Surrogate-model predictions (not simulated directly)

C49 ZrSi₂(010)/tetragonal La₂O₂Te(103) stack by ML-r²SCAN+rVV10 with HSE06 band edges (remark: this method failed a lab check) → electron barrier 0.89 eV
MgTi gate electrode on HfO₂ by ML-r2SCAN (remark: a learned potential made the glass; this method failed a lab check) → effective work function 3.34 eV
cubic CdS(110)/trigonal Tm₂O₂S(0001) stack by ML-r²SCAN+rVV10 with HSE06 band edges (remark: 4f levels left out) → valence offset (film less substrate) -0.06 eV
Cr3 S12 Y2 (P-1, #2), sulfur vacancy by ML-HSE06 (remark: further charges may be stable) → transition level above valence band (+1/0) 0.58 eV
crystalline Mo₃WN₄ gate electrode on Al₂O₃, with 7 O/nm² at the interface by ML-r2SCAN (remark: a learned potential made the glass; this method failed a lab check) → effective work function 5.78 eV
crystalline PdZn gate electrode on HfO₂ by ML-r2SCAN (remark: a learned potential made the glass; this method failed a lab check) → effective work function 4.44 eV
Fe3 Ni1 Pd2 (Pccm, #49) by ML-r2SCAN → shear modulus 67 GPa
Br1 Ca1 Ga1 K1 (Pcca, #54) by ML-HSE06 → predicted band gap 0.00 eV
Cr1 Cu1 O2 (R-3m, #166), interstitial hydrogen atom by ML-DD-RSH-CAM (remark: further charges may be stable) → transition level above valence band (+1/0) 1.30 eV
cubic MgTe₂(100)/orthorhombic La₃TaO₇(100) interface by ML-r²SCAN+rVV10 (remark: this method failed a lab check) → work of separation 0.57 J/m²
two-layer AgB(OH)₄ slab by ML-r²SCAN+rVV10 (remark: this method failed a lab check) → work of separation 0.570 J/m²
Zr9GaN7 (I4mm) by ML-PBEsol → phonon-limited resistivity at 300 K 47 μΩ cm